Estimated by a model fitted to DFT

Pnma HfSi(001) on Fm-3m Ag(111); ML-r2SCAN+rVV10; work of separation: 2.3 J/m²
WC-type MoP(101̄0) covered by B2 TiRe(110); ML-r2SCAN+rVV10; work of separation: 4.9 J/m²